MoSi2(110)/single-layer SnS2 contact
functional: ML-r²SCAN+rVV10 with HSE06 band edges
remark: this method failed a lab check
Schottky barrier to the conduction band: 0.32 eV

SiO2 with a crystalline TiWN2 overlayer
functional: ML-r2SCAN
remark: a learned potential made the glass; this method failed a lab check
gate electrode EWF: 3.58 eV

H9K2Mn (space group P-62m)
functional: ML-r2SCAN
remark: without LO-TO splitting
highest Γ-point phonon frequency: 2122 1/cm

amorphous Co60Fe22Nb10Ta8
functional: ML-r2SCAN
remark: a learned potential made the glass; the modulus is about 15% above a fully relaxed glass's
elastic modulus: 160 GPa

AlCs4GaSb4 (space group Pnma), Sb-on-Al antisite defect (Sb_Al)
functional: ML-HSE06
remark: further charges may be stable
ε(+/0) − Ev: 0.37 eV

PtSiV6(321) surface (space group Pm-3)
functional: ML-r2SCAN
work function φ: 4.05 eV

BPd4Zn2Zr3 (space group R-3)
functional: ML-r2SCAN
predicted band-gap energy: 0.00 eV

Li2UB6O13 (space group P1)
functional: ML-r2SCAN
ion-clamped dielectric constant (r²SCAN): 2.81

ZnFe3Sn4 (space group Cmce), (010) surface
functional: ML-RPBE
Ead of H using RPBE: -0.28 eV

Ac2Ga2Ni4O5S5 (space group I4/mmm)
functional: ML-r2SCAN
ε∞: 6.74

Ag3Rh6S4Te2 (space group P2)
functional: ML-r2SCAN
formation energy: -0.34 eV atom⁻¹

CaLa4Au5 (space group P4/mmm)
functional: ML-r2SCAN
unscreened plasma frequency: 4.66 eV